# Learned estimates of DFT results

Q: What does ML-r2SCAN+rVV10 give for I41/amd YSi2(001) on P-31c Ti3O(0001)?
A: The shortest film–substrate distance is 2.5 angstrom.

Task: estimate the ML-r2SCAN+rVV10 result for a film of fcc Ag(111) on β-In₂S₃(001).
Answer: shortest film–substrate distance 2.6 angstrom

Task: estimate the ML-r2SCAN+rVV10 result for I41/amd Sn(100) on Cmc21 Ag2GeS3(110).
Answer: shortest film–substrate distance 2.6 angstrom

Q: What does ML-r2SCAN+rVV10 give for a film of rhombohedral B₆P(10-11) on α-AlAsO₄(01-12)?
A: The shortest film–substrate distance is 1.5 angstrom.

Q: What does ML-r2SCAN+rVV10 give for P42/mnm MgSb2O6(100) on P63/mmc Al5C3N(0001)?
A: The shortest film–substrate distance is 1.8 angstrom.

Task: estimate the ML-r2SCAN+rVV10 result for a film of cubic LiCl(100) on orthorhombic ScAlN₂(110) [wurtzite (10-10)].
Answer: shortest film–substrate distance 1.9 angstrom

Task: estimate the ML-r2SCAN+rVV10 result for a film of tetragonal Si₃Ge(112) [diamond structure (110)] on orthorhombic ZrGe₂(010), fit 2.
Answer: shortest film–substrate distance 2.5 angstrom

Q: What does ML-r2SCAN+rVV10 give for Fm-3m MgO(100) on Cmc21 Si2N2O(110)?
A: The shortest film–substrate distance is 1.7 angstrom.

Task: estimate the ML-r2SCAN+rVV10 result for a film of body-centered tetragonal In(101) on spinel ZnCr₂O₄(100).
Answer: shortest film–substrate distance 2.1 angstrom

Task: estimate the ML-r2SCAN+rVV10 result for a film of monoclinic Pt₃Si(110) on cubic LiBr(100).
Answer: shortest film–substrate distance 2.6 angstrom

Q: What does ML-r2SCAN+rVV10 give for a film of hexagonal Mg(10-10) on hexagonal Cr₂AlC(0001), fit 2?
A: The shortest film–substrate distance is 2.6 angstrom.

Q: What does ML-r2SCAN+rVV10 give for Fm-3m LiCl(100) on Fm-3m BaO(100)?
A: The shortest film–substrate distance is 1.9 angstrom.